NaTiO(AsO4) (P21/c), (10-2) face, from the bulk band edges by ML-r2SCAN meta-GGA => ionization potential 7.94 eV
monolayer GeSe on Ti2CCl2 by ML-r2SCAN+rVV10 with HSE06 band edges (remark: this method failed a lab check) => n-type SBH 1.42 eV
monolayer PtTe2/RuAl(110) interface by ML-r2SCAN+rVV10 with HSE06 band edges (remark: this method failed a lab check) => n-type SBH 0.96 eV
Mo2SnSb3 (P-4m2) by ML-r2SCAN, from the Fermi surface => directionally averaged Drude plasma energy 2.36 eV
12R-Cs2NaCrF6 by ML-r2SCAN+U and HSE06 => high-frequency dielectric constant ε∞ 2.24
RbInSb4 (Pnma), temperature: 300 by ML-r2SCAN meta-GGA => isotropic average of the lattice thermal conductivity tensor at 300 K without isotopic disorder (phonon Boltzmann equation, r2SCAN meta-GGA) 1.17 W/mK
Pt3Sn(111)/NiSi(111) interface by ML-r2SCAN+rVV10 (remark: this method failed a lab check) => work of separation (WoS) 3.17 J m-2
non-crystalline 67.5SnO2·32.5P2O5 by ML-r2SCAN meta-GGA (remark: a learned potential made the glass) => static relative permittivity εr 8.8
film of cubic MnS(100) on monoclinic ZrO2(110) by ML-r2SCAN+rVV10 (remark: this method failed a lab check) => work of interfacial separation 1.12 J m-2
SrFe2AlO6(O2) (P3m1) by ML-r2SCAN+U => enthalpy of formation -1.78 eV atom⁻¹
kieserite (MgSO4·H2O) by ML-r2SCAN+U and HSE06 => high-frequency dielectric constant ε∞ 2.35
LaZr3TiO11 (P-1), oxygen vacancy diffusion, ion charge: -2, path: the easiest by ML-r2SCAN on a learned potential's paths => E_mig 0.89 eV
Ag2Ga3Al (C2/m) by ML-r2SCAN meta-GGA => free-carrier plasma frequency 6.41 eV
AcTh3Ru4 (P21/m), ruthenium vacancy diffusion, path: the easiest by ML-r2SCAN on a learned potential's paths => E_mig 1.34 eV
non-crystalline 35HfO2·34ZrO2·19SiO2·12BaO by ML-r2SCAN meta-GGA (remark: a learned potential made the glass) => static relative permittivity εr 15.7
Sc2NiGe3 (P21/m), (001) surface by ML-RPBE => Ead of H using RPBE -0.01 eV
Ag3SiSe4 (Pmn21), (010) surface by ML-r2SCAN meta-GGA => work function 5.76 eV
monolayer PbI2/ZrSiSe interface by ML-r2SCAN+rVV10 => unrelaxed separation energy per unit area 0.21 J m-2
non-crystalline Hf0.91B0.09O1.757N0.132 by ML-r2SCAN+rVV10 (remark: a learned potential made the glass) => formation energy E_f -3.49 eV atom⁻¹
AlSb on a-HfO2 by ML-r2SCAN meta-GGA (remark: a learned potential made the glass; this method failed a lab check) => eWF 3.53 eV
film of hexagonal YGa2(10-11) on orthorhombic Rh2O3(100) by ML-r2SCAN+rVV10 (remark: this method failed a lab check) => work of interfacial separation 3.27 J m-2
Ba3Ge6O9N4(10-10) surface (P3) by ML-r2SCAN meta-GGA => surface formation energy 1.14 J m-2
Ti2Sc (P-62m), Sc and Ti on each other's sites, charge: 0 by ML-r2SCAN meta-GGA => formation energy of a pair of neighbouring anti-site defects 0.48 eV
amorphous Ta48Pb39Sb13 oxide by ML-r2SCAN meta-GGA (remark: a learned potential made the glass) => static relative permittivity εr 19.9
Sr4Li9Ga9Ag4 (Fmm2) by ML-r2SCAN meta-GGA => free-carrier plasma frequency 3.88 eV
Bi2AlRhO6(010) surface (Pmc21) by ML-r2SCAN meta-GGA => surface formation energy 1.12 J m-2
film of rhombohedral MoB2(10-14) on hexagonal CuS(0001) by ML-r2SCAN+rVV10 (remark: this method failed a lab check) => work of interfacial separation 2.24 J m-2
Er2Al3N5(010) surface (Pca21) by ML-r2SCAN meta-GGA (remark: 4f levels left out) => ionization potential 3.90 eV
non-crystalline W51B49 by ML-r2SCAN meta-GGA (remark: a learned potential made the glass; the modulus is about 15% above a fully relaxed glass's) => Young's modulus 286 GPa
amorphous Ir86Ta14 oxide by ML-r2SCAN meta-GGA (remark: a learned potential made the glass) => static relative permittivity εr 15.2
a-Al0.9Ta0.1O1.16N0.29 on monolayer MoSe2 by ML-r2SCAN with hybrid band edges (remark: a learned potential made the glass; this method failed a lab check) => conduction band offset (Al0.9Ta0.1O1.16N0.29 relative to MoSe2) 1.59 eV
BaPdF4(010) surface (Cmc21), from the bulk band edges by ML-r2SCAN+U => ionization potential 6.64 eV